Estimated by a model fitted to DFT

tetragonal TiAlN2(001) [rock salt (100)]/rhombohedral CuAlO2(01-12) by surrogate r2SCAN+rVV10 (remark: this method failed a lab check: work of separation) → W_sep 2.45 J/m^2
cementite-type Cr3C(011)/hexagonal Co(10-10) by surrogate r2SCAN+rVV10 → W_sep 5.07 J/m^2
P63/mmc Mo2GaC(0001) on Fm-3m NiSi2(110) by surrogate r2SCAN+rVV10 → W_sep 4.39 J/m^2
P42/mnm MoO2(100) on Fm-3m Li2Se(111) by surrogate r2SCAN+rVV10 (remark: this method failed a lab check: work of separation) → W_sep 0.51 J/m^2
rhombohedral Sr3P2O8(0001)/cubic NaCl(100) by surrogate r2SCAN+rVV10 → W_sep 0.4 J/m^2
hexagonal Mg(0001)/tetragonal Pd4Se(001) by surrogate r2SCAN+rVV10 → W_sep 3.35 J/m^2
α-Pa(101)/tetragonal Ba2Nb5O9(001) by surrogate r2SCAN+rVV10 → W_sep 2.71 J/m^2
cubic SrTl(100)/bcc Nb(100) by surrogate r2SCAN+rVV10 → W_sep 2.32 J/m^2
P4/nmm BaHCl(101) on F-43m CdSe(100) by surrogate r2SCAN+rVV10 → W_sep 0.63 J/m^2
anti-Ruddlesden–Popper Ca4Bi2O(001)/SiO2(001) (P41212) by surrogate r2SCAN+rVV10 → W_sep 2.01 J/m^2
tetragonal MnO2(110)/tetragonal Ba3TiS5(001) by surrogate r2SCAN+rVV10 → W_sep 1.42 J/m^2
Fm-3m HoTe(100) on Fm-3m PbSe(100) by surrogate r2SCAN+rVV10 (remark: this method failed a lab check: work of separation) → W_sep 1.02 J/m^2
Cu(111)/K-terminated KMgF3(001) (cubic perovskite structure) by surrogate r2SCAN+rVV10 (remark: this method failed a lab check: a work of adhesion's change between two substrates) → W_sep 0.29 J/m^2
sulvanite-type Cu3TaTe4(100)/tetragonal Ba2PbO4(001) by surrogate r2SCAN+rVV10 → W_sep 0.77 J/m^2
rhombohedral Ga2O3(10-11)/rhombohedral CdCN2(01-12) by surrogate r2SCAN+rVV10 → W_sep 1.06 J/m^2
P6/mmm MgB2(10-10) on P42/mnm MgH2(100) by surrogate r2SCAN+rVV10 (remark: this method failed a lab check: work of separation) → W_sep 3.3 J/m^2
C15 ScNi2(100)/bcc W(110) by surrogate r2SCAN+rVV10 → W_sep 4.33 J/m^2
tetragonal Zr3Si(110)/fcc Pt(110) by surrogate r2SCAN+rVV10 → W_sep 6.15 J/m^2
cubic ScNiBi(100)/tetragonal Sr3Ti2O7(001) by surrogate r2SCAN+rVV10 → W_sep 0.96 J/m^2
Sr(001)/Ga-terminated Ti2GaC(0001) (211 MAX structure) by surrogate r2SCAN+rVV10 (remark: this method has passed no lab check, and failed one on pairs that react) → W_sep 1.62 J/m^2
I4/mmm MoSi2(001) on P4/mmm SrNb4O6(001) by surrogate r2SCAN+rVV10 → W_sep 1.28 J/m^2
P63/mcm Nb5N6(0001) on Pm-3m ThRh3(111) by surrogate r2SCAN+rVV10 → W_sep 2.73 J/m^2
tetragonal Th2N2Te(102)/mullite-type Bi2Al4O9(001) by surrogate r2SCAN+rVV10 → W_sep 0.92 J/m^2
K(110)/GeO2(101) (rutile structure) by surrogate r2SCAN+rVV10 (remark: this method failed a lab check: a work of adhesion's change between two substrates) → W_sep 1.26 J/m^2
monoclinic Cu2GeSe3(010)/cubic Si(100) by surrogate r2SCAN+rVV10 → W_sep 1.69 J/m^2
rhombohedral NaHoS2(10-14)/rhombohedral MoS2(0001) by surrogate r2SCAN+rVV10 → W_sep 0.31 J/m^2
Fm-3m Ac(100) on I4/mmm Sr3Ti2O7(001) by surrogate r2SCAN+rVV10 (remark: this method failed a lab check: work of separation) → W_sep 1.47 J/m^2
bcc Ta(100)/AuCu3-type TmIn3(100) by surrogate r2SCAN+rVV10 → W_sep 3.37 J/m^2
I-42m Cu2ZnSiTe4(110) on Pnma LaLuO3(100) by surrogate r2SCAN+rVV10 → W_sep 0.85 J/m^2
Pm-3m MgPd(110) on F-43m TaRuSb(110) by surrogate r2SCAN+rVV10 (remark: this method failed a lab check: work of separation) → W_sep 2.98 J/m^2
tetragonal Ti4O5(001)/hexagonal VB2(10-12) by surrogate r2SCAN+rVV10 → W_sep 3.74 J/m^2
Cmcm FeAl6(001) on P-3m1 CaMg2Sb2(0001) by surrogate r2SCAN+rVV10 (remark: this method failed a lab check: work of separation) → W_sep 1.24 J/m^2